Within ML-r2SCAN, Sn3PbO8 (Immm) is found to have an average linear thermal expansion coefficient at 300 K of 4 ×10⁻⁶ K⁻¹. Sc(0001) bonded to Nb-terminated NbB2(0001) (aluminium diboride type) was studied in ML-r2SCAN+rVV10 (remark: this method failed a lab check), where its interfacial cleavage energy equals 3.9 J/m2. Within ML-HSE06, WO2(TeO3) (P-4m2) is found to have an ε_∞ of 4.5. Within ML-r2SCAN, a (001) slab of β-Be(OH)2 is found to have a VBM depth below vacuum of 7.0 eV. Mg11As4Se5 (R-3m) was studied in ML-r2SCAN, where its ε_∞ equals 7.0. Cu/Sn site exchange in intermetallic ZrCu2Sn2 (I4/mmm) (charge: 0) was studied in ML-r2SCAN, where its antisite pair formation energy (nearby sites) equals 1.1 eV. Sb4SiS8 (P1) was studied in ML-HSE06, where its predicted bandgap energy equals 2.2 eV. Within ML-r2SCAN+rVV10 with HSE06 band edges, the MoS2(0001) (P63/mmc)/LaYO3(100) (Pnma) interface is found to have a valence band offset (MoS2 relative to LaYO3) of 0.8 eV. Within an ML model of the study of a defect (r2SCAN, against HSE06's band edges, with one trapped carrier's self-interaction removed), a niobium interstitial in alpha-La2W2O9 (remark: further charges may be stable) is found to have an energy of formation of the defect with the Fermi energy at the gap centre, in the growth limit that favours it of -0.9 eV. Within ML-r2SCAN and r2SCAN+rVV10, the cesium copper scandium telluride CsCu2Sc3Te6 (C2/m) is found to have a static k value of 20. the francium rubidium lithium hydride Fr2Rb3Li2H7 (C2/m) was studied in ML-r2SCAN+rVV10, where its CBM effective mass equals 0.6 m0. Within ML-r2SCAN+rVV10, Co3Sc2Ga2Cr2Te12 (Pmm2) is found to have a bulk modulus K of 44 GPa. Within ML-r2SCAN+rVV10, amorphous S25Ge17Se27Te31 (remark: a learned potential made the glass) is found to have a gravimetric density of 4.3 g/cm3. Within ML-r2SCAN, Sr3Ni2Ga9 (Immm) is found to have a Drude plasma energy ħΩ_p of 3.5 eV. the calcium iron gold germanide CaFeAuGe2 (I-4m2) was studied in ML-r2SCAN, where its bulk modulus K equals 83 GPa. Within ML-r2SCAN, amorphous Mg63Ta31Ni6 (remark: a learned potential made the glass; the modulus is about 15% above a fully relaxed glass's) is found to have an elastic modulus of 65 GPa. a TaB(010) (Cmcm)/In2O3(110) (Ia-3) stack, fit 2 was studied in ML-r2SCAN+rVV10 with HSE06 band edges (remark: this method failed a lab check), where its n-type Schottky barrier equals -0.5 eV. Within ML-r2SCAN+rVV10 with HSE06 band edges, the AuIn2(111)/1L WS2 junction (remark: this method failed a lab check) is found to have an n-type Schottky barrier of 0.6 eV. Within ML-r2SCAN, Ge3TiN4 (P-3) is found to have a Drude plasma energy ħΩ_p of 2.8 eV. the yttrium phosphide YP (Fm-3m) was studied in ML-r2SCAN, where its intrinsic resistivity at 300 K equals 28 μΩ cm. P-4m2 InGaP2(100) [zincblende (110)] on F-43m AlSb(110) was studied in ML-r2SCAN+rVV10 (remark: this method failed a lab check), where its work of separation (WoS) equals 1.2 J/m2. 4H-SiC with an a-Zr0.6Hf0.4O1.22N0.52 overlayer was studied in ML-r2SCAN with hybrid band edges (remark: a learned potential made the glass; this method failed a lab check), where its conduction-band offset ΔE_c (Zr0.6Hf0.4O1.22N0.52 relative to 4H-SiC) equals -0.2 eV. F on Se's site in Ca3SeS2 (P-3m1) was studied in ML-DD-RSH-CAM (remark: further charges may be stable), where its transition level ε(0/+) measured from the VBM equals 3.6 eV. Cs4Pa3Sn4P6Pd3O30 (C2/m) was studied in ML-r2SCAN, where its predicted bandgap energy equals 0.1 eV.